Predictions of a model fitted to DFT:

Within ML-r2SCAN with HSE06 band edges, ZrCr2 on Ge(110) (remark: this method failed a lab check) is found to have a φ_Bn of 0.5 eV.

the ZnO (000-1)–ScRh3 interface was studied in ML-r2SCAN with HSE06 band edges (remark: this method failed a lab check), where its φ_Bn equals -0.2 eV.

the Si (111)–ScPt3 interface was studied in ML-r2SCAN with HSE06 band edges (remark: this method failed a lab check), where its φ_Bn equals 0.6 eV.

the InAlAs2 (110)–RhGa interface was studied in ML-r2SCAN with HSE06 band edges (remark: this method failed a lab check), where its φ_Bn equals 0.5 eV.

the AlN (10-10)–Nb3Os interface was studied in ML-r2SCAN with HSE06 band edges (remark: this method failed a lab check), where its φ_Bn equals 2.6 eV.

Within ML-r2SCAN with HSE06 band edges, the ZnO (000-1)–RhPb2 interface (remark: this method failed a lab check) is found to have a φ_Bn of 0.8 eV.

Within ML-r2SCAN with HSE06 band edges, the 6H-SiC (0001)–LaZn4 interface (remark: this method failed a lab check) is found to have a φ_Bn of 0.9 eV.

Within ML-r2SCAN with HSE06 band edges, the 6H-SiC (0001)–NiSi interface (remark: this method failed a lab check) is found to have a φ_Bn of 1.2 eV.

the β-Ga2O3 (-201)–LaSe interface was studied in ML-r2SCAN with HSE06 band edges (remark: this method failed a lab check), where its φ_Bn equals -0.1 eV.

Within ML-r2SCAN with HSE06 band edges, the ZnO (000-1)–Sc3RuC4 interface (remark: this method failed a lab check) is found to have a φ_Bn of -0.1 eV.

Mo on GaN(0001) was studied in ML-r2SCAN with HSE06 band edges (remark: this method failed a lab check), where its φ_Bn equals 0.8 eV.

Within ML-r2SCAN with HSE06 band edges, the Si (001)–MoNi3 interface, with B segregated at the interface (remark: this method failed a lab check) is found to have a φ_Bn of 0.6 eV.

Within ML-r2SCAN with HSE06 band edges, the diamond (001)–PtGe interface (remark: this method failed a lab check) is found to have a φ_Bn of 4.6 eV.

Within ML-r2SCAN with HSE06 band edges, LaIr2 on AlSb(110) (remark: this method failed a lab check) is found to have a φ_Bn of 0.9 eV.

the β-Ga2O3 (100)–Nb3Pb interface was studied in ML-r2SCAN with HSE06 band edges (remark: this method failed a lab check), where its φ_Bn equals 0.4 eV.

the Si (111)–EuSi2 interface was studied in ML-r2SCAN with HSE06 band edges (remark: this method failed a lab check), where its φ_Bn equals 0.5 eV.

Within ML-r2SCAN with HSE06 band edges, the Si (001)–TiRe interface, with Al segregated at the interface (remark: this method failed a lab check) is found to have a φ_Bn of 0.4 eV.

Within ML-r2SCAN with HSE06 band edges, ZrRu2 on 6H-SiC(0001) (remark: this method failed a lab check) is found to have a φ_Bn of 0.9 eV.

the Si (001)–AuCu interface, with Mg segregated at the interface was studied in ML-r2SCAN with HSE06 band edges (remark: this method failed a lab check), where its φ_Bn equals 0.5 eV.

MoN on c-BN(001) was studied in ML-r2SCAN with HSE06 band edges (remark: this method failed a lab check), where its φ_Bn equals 3.9 eV.

the Ga2AsSb (001)–Ta2Co interface was studied in ML-r2SCAN with HSE06 band edges (remark: this method failed a lab check), where its φ_Bn equals 0.2 eV.

Within ML-r2SCAN with HSE06 band edges, the Ge (001)–TiAl interface (remark: this method failed a lab check) is found to have a φ_Bn of 0.4 eV.

Within ML-r2SCAN with HSE06 band edges, the InAlAs2 (001)–PdSb interface (remark: this method failed a lab check) is found to have a φ_Bn of 0.6 eV.

Within ML-r2SCAN with HSE06 band edges, the Ga2AsP (001)–Pt3In interface (remark: this method failed a lab check) is found to have a φ_Bn of 1.2 eV.